Output of a DFT surrogate (not calculations)

Calculations on NiGa2SnO6 [R3] with ML-r2SCAN+U yield a gap slope with pressure of 25 meV/GPa.